These calculated values have been blurred a little, so none is exact.

This section concerns vacancy-assisted diffusion of substitutional Ca on Mg sites in rocksalt magnesium oxide (-2 charge state), whose migration barrier for 3D percolation in approximate r2SCAN meta-GGA is 2.59 eV.
Going by approximate r2SCAN meta-GGA, the migration barrier for 3D percolation for Ti diffusing interstitially in garnet YAG (+2 charge state, unpaired electrons: 2) should be about 0.7 eV.
If you need the E_mig along [1 0 1] for Mn migration by the interstitial mechanism in HfO2 (P21/c, monoclinic, charge +2, unpaired electrons: 3) (remark: If the spin changes on the way, to 5 unpaired electrons, the barrier in r2SCAN could be as low as 2.97 eV; If the spin changes on the way, to 5 unpaired electrons, the barrier in HSE06 could be as low as 2.69 eV), approximate r2SCAN meta-GGA gives about 3.56 eV.
Method: approximate r2SCAN meta-GGA; property: E_mig along [0 0 1]; structure: Pt diffusing interstitially in zircon-type hafnium silicate (+2 charge state); value: about 1.4 eV.
In the case of Ar diffusing interstitially in garnet YAG (neutral) (remark: In r2SCAN a form with the displaced host atom further from the guest, or the host further rearranged, lies up to 0.5 eV below the lowest compact form), the migration barrier for 3D percolation from approximate HSE06 hybrid DFT is about 0.42 eV.
